crystal; functional; remark; modulus of elasticity [GPa]
In6Ge13As16Se65 glass (at.%); ML-r2SCAN+rVV10; a learned potential made the glass; 16
B2O3–TiO2 glass (85.2 mol% B2O3, 14.8 mol% TiO2); ML-r2SCAN+rVV10; a learned potential made the glass; 36